The point defect Co$_\text{B}$ in orthorhombic praseodymium borate (defect formation energy minimized over growth conditions) was studied in ML-r²SCAN with HSE06 band edges (remark: further charges may be stable), where its formation energy for E$_{F}$ in the middle of the band gap equals 0.9 eV.

Within ML-r²SCAN with HSE06 band edges, the point defect Vac$_\text{Sr}$ in Sr$_{2}$YGaS$_{5}$ (space group Cmc2$_{1}$) (defect formation energy minimized over growth conditions) (remark: further charges may be stable) is found to have a formation energy for E$_{F}$ in the middle of the band gap of 1.4 eV.

Within ML-r²SCAN with HSE06 band edges, the point defect Ac$_\text{S}$ in CuAcS$_{2}$ (space group P$\bar{4}$m2) (defect formation energy minimized over growth conditions) (remark: further charges may be stable) is found to have a formation energy for E$_{F}$ in the middle of the band gap of 4.8 eV.

The point defect F$_\text{O}$ in CaGaO(BO$_{3}$) (space group Ccc2) (defect formation energy minimized over growth conditions) was studied in ML-r²SCAN with HSE06 band edges (remark: further charges may be stable), where its formation energy for E$_{F}$ in the middle of the band gap equals 0.5 eV.

Within ML-r²SCAN with HSE06 band edges, the point defect Na$_\text{Ca}$ in calcium fluoroberyllate (CaBeF$_{4}$) (space group I4$_{1}$/a) (defect formation energy minimized over growth conditions) (remark: further charges may be stable) is found to have a formation energy for E$_{F}$ in the middle of the band gap of -1.7 eV.

Within ML-r²SCAN+rVV10 with HSE06 band edges, the point defect Vac$_\text{Sb}$ in MgAgSbTe$_{3}$ (space group P2$_{1}$/m) (defect formation energy minimized over growth conditions) (remark: further charges may be stable) is found to have a formation energy for E$_{F}$ in the middle of the band gap of 0.1 eV.

Within ML-r²SCAN+rVV10 with HSE06 band edges, the point defect Mg$_\text{Ga}$ in copper gallium telluride (CuGaTe$_{2}$) (space group I$\bar{4}$2d) (defect formation energy minimized over growth conditions) (remark: further charges may be stable) is found to have a formation energy for E$_{F}$ in the middle of the band gap of 0.0 eV.

Within ML-r²SCAN with HSE06 band edges, the point defect O$_\text{i}$ in samarium molybdate (Sm$_{2}$Mo$_{3}$O$_{12}$) (space group C2) (defect formation energy minimized over growth conditions) (remark: further charges may be stable) is found to have a formation energy for E$_{F}$ in the middle of the band gap of 2.5 eV.